ML estimates for possibly hypothetical materials:

Crystal & Space group & Method & Remark & Result \\
\hline
monoclinic Ba$_{4}$LiTe$_{5}$ & C2/m & ML-r2SCAN+rVV10 & - & formation enthalpy -1.78 eV/atom \\
bilayer AlTe & - & ML-r2SCAN+rVV10 & this method failed a lab check & W$_{sep}$ 0.215 J/m^2 \\